Estimated by a model fitted to DFT

Task: estimate the ML-predicted r2SCAN+rVV10 result for Al (111) on SrO-terminated cubic perovskite-type SrTiO3 (001) (remark: this method failed a lab check: a work of adhesion's change between two substrates).
Answer: work of separation (WoS) 1.13 J/m^2

Task: estimate the ML-predicted r2SCAN+rVV10 result for a Zr5Ge3 (10-10)/LaCu2 (10-11) junction.
Answer: work of interfacial separation 2.67 J/m^2